These calculated values have been blurred a little, so none is exact.

If you need the maximum E_saddle among steps that move the dopant for vacancy-assisted diffusion of substitutional C on N sites in hexagonal BN (neutral), approximate hybrid DFT (HSE06) gives about 4.7 eV.
Using approximate r2SCAN with HSE06 band edges, we find that the hole barrier height for ZrOs2 on AlN(0001) (remark: this method failed its lab check) is about 3.0 eV.
Turning to the Mo Σ13(510) GB with the atoms at its large-volume site and its small-volume site removed, the approximate r2SCAN (Ansatz, on a learned potential's structure, mesh ang: 32) grain boundary segregation energy per defect amounts to -3.23 eV.
Estimated ΔG_seg (bulk → GB) for K in Mo at 400 K (approximate DFT (r2SCAN)): -2.38 eV.
For Bi2Te3 monolayer supported on Bi (0001) (remark: this method failed a lab check: a barrier's change between two contacts, against spectra), the hole barrier height at the approximate r2SCAN+rVV10 with HSE06 band edges level of theory is about 1.6 eV.
For the H-H pair (H_i–H_i) in c-BAs, the approximate hybrid DFT (HSE06) complex binding energy for neutral pair from neutral constituents (positive if bound) is about 2.0 eV.
Modelling the Zr-S pair (Zr_Si–S_O) in alpha-quartz SiO2 with approximate DFT (r2SCAN), one finds that the (0/-1) level relative to the valence band maximum is about 6.2 eV.
